Estimated by a model fitted to DFT

compound, case, theory, remark, result
m-HfO2, Ni substituting for Hf next to a Se atom occupying an O site, ML-predicted HSE06, -, binding energy for all-neutral constituents 3.19 eV
4H-SiC, N occupying one Si site in the first coordination shell of a single P atom replacing Si, ML-estimated HSE06, shallow levels aren't counted, (+1/0) level measured from the valence band maximum 1.89 eV